The numbers that follow are not calculations or measurements: all are machine-learned estimates of what the specified method would give. Some random noise has been added.

We report the ML-estimated HSE06 attachment energy (one extra neutral interstitial joining a neutral cluster, positive if bound) for the P4V complex in germanium after capturing a single Hf interstitial as 2.77 eV.
The ML-estimated HSE06 data give the association energy (isolated defects minus complex) for neutral defects for Fe on Si's site next to interstitial Au in ZrSiO4 (I41/amd) as 1.7 eV.
The segregation energy obtained with ML-estimated r²SCAN for the Zn interstitial at the junction of WB (relaxed from COD 9008954) and Si(001) (remark: an idealized interface) is -1.8 eV.
Question: For a single As3V defect in α-Ge after capturing an interstitial Mo atom, what is the trap binding energy (last interstitial only, all species neutral, positive if trapped) in ML-estimated HSE06? Answer: 2.5 eV.
We consider an interstitial C atom adjacent to a Pd atom occupying a Mg lattice site in B1 magnesium oxide, for which the ML-estimated HSE06 pairing energy (neutral defects, energy cost of separating the pair) is 5.4 eV.
The value we adopt for the ML-estimated HSE06 complex binding energy (energy cost of separating the pair) for neutral pair from neutral constituents of a substitutional Cl atom neighboring a substitutional Nb atom in diamond cubic Si (Fd-3m) is about 2.10 eV.
We report the ML-estimated r²SCAN relaxed work of separation (impurity left on the energetically preferred surface) for an interface holding 10.1 H atoms per square nanometre between Tl(0001) and O-ended PtCoO2(0001) (delafossite structure) (remark: not checked against measurements) as 0.1 J m-2.
With the ML-estimated r²SCAN functional, the interface segregation energy for C occupying one Si site at the interface of NiSi2 on Si(110) (remark: an idealized interface) works out to 0.1 eV.
The ML-estimated HSE06 functional places the pair dissociation energy (energy needed to split the neutral pair into isolated neutral defects) for ML MoSe2 with one W atom in place of a host Mo atom sitting right next to one Pt atom adsorbed on the sheet at 1.20 eV.
The interface segregation energy (lowest-energy interface site minus semiconductor bulk site) obtained with ML-estimated r²SCAN for a single Li interstitial at the interface between Gd5Si3 and Ge(111) (remark: an idealized interface) is about -0.8 eV.
